Estimated by a model fitted to DFT

compound; functional; W_sep [J/m²]
trigonal CaZn2P2(10-11) grown on tetragonal SrS2(100); ML-predicted r²SCAN+rVV10; 0.66
fcc Ag(111) grown on cubic HfB12(111); ML-predicted r²SCAN+rVV10; 2.35
SiO2(110) [I-42d] grown on tetragonal CaMoO4(112); ML-predicted r²SCAN+rVV10; 1.71
bcc Na(100) grown on tetragonal Ta4N5(100); ML-predicted r²SCAN+rVV10; 1.25